## IrSn contact on AlN(10-10)
ML-r2SCAN meta-GGA results
interface energy E_int: 2.27 J/m²

## amorphous Al0.8Ge0.2O0.36N0.83 gate dielectric on 4H-SiC
ML-r2SCAN with hybrid band edges results
remark: a learned potential made the glass; this method failed a lab check
conduction-band offset (Al0.8Ge0.2O0.36N0.83 minus 4H-SiC): 0.15 eV

## Ge/InAlP (In content 37.5%) heterojunction, coherently strained to (110)-oriented GaAs
ML-HSE06 + SOC results
remark: this method failed a lab check
valence-band offset (Ge minus In0.375Al0.625P): 1.41 eV

## film of Bi2O2Se(112) on BaSnO3(110), fit 3
ML-r2SCAN+rVV10 with HSE06 band edges results
valence-band offset (Bi2O2Se minus BaSnO3): 1.86 eV